Q: What does ML-r2SCAN with HSE06's shift give for amorphous Si0.88Zr0.12O0.38N1.08 (remark: a learned potential made the glass; this method failed a lab check)?
A: The estimated Tauc optical gap is 3.63 eV.

Task: estimate the ML-r2SCAN+rVV10 with HSE06 band edges result for monolayer BiOBr on Ti2CCl2 (remark: this method failed a lab check).
Answer: Schottky barrier Φ_n -0.09 eV

Task: estimate the ML-r2SCAN+rVV10 result for NaCeO(OH)3 [R-3].
Answer: B_0 50.4 GPa

Q: What does ML-r²SCAN give for Ba2MgPt2Sn3 [Cm]?
A: The plasma energy is 3.32 eV.